Surrogate-model predictions

{"compound": "2H-AlN", "system": "nearest-neighbor pair of an Al_i interstitial and zirconium at an aluminum site", "method": "ML-HSE06", "complex binding energy with E_F at the valence band's top [eV]": -1.22}
{"compound": "SiC", "system": "0 state of Ru interstitial, 3C", "method": "ML-HSE06", "rate-limiting migration barrier [eV]": 2.22}
{"compound": "zinc-blende BAs", "system": "Cu(B) diffusing via V(B) with charge -2", "method": "ML-predicted HSE06", "energy barrier for diffusion (excluding formation) [eV]": 3.46}
{"compound": "rhombohedral perovskite LaAlO3", "system": "S on O's site next to Si on Al's site", "method": "surrogate HSE06", "remark": "shallow levels aren't counted", "ε(+3/+1) referenced to the valence band edge [eV]": 1.37}
{"compound": "corundum (Al2O3)", "system": "Be on the Al sublattice immediately neighbouring C substituting for Al", "method": "surrogate HSE06", "defect-pair binding energy for Be_Al(+1) + C_Al(+2) → Be_Al–C_Al(+3) [eV]": 0.58}
{"compound": "hexagonal La2O3", "space_group": "P-3m1", "system": "Mg on the La sublattice directly beside a single Sr atom replacing La", "method": "ML-HSE06", "energy gain upon Mg_La(-1) + Sr_La(-1) → Mg_La–Sr_La(-2) [eV]": 0.03}
{"compound": "bulk 2H-WS2", "system": "1NN complex of substitutional Mo on the W site with C on the S sublattice", "method": "estimated HSE06", "binding energy (positive if they attract) (Fermi level at mid-gap) [eV]": -0.07}
{"compound": "beta-Si3N4", "space_group": "P63/m", "system": "extra O atom between lattice sites paired with the N monovacancy at nearest-neighbour distance", "method": "ML-estimated HSE06", "binding energy (positive if they attract) (Fermi level at the valence band's top) [eV]": 1.93}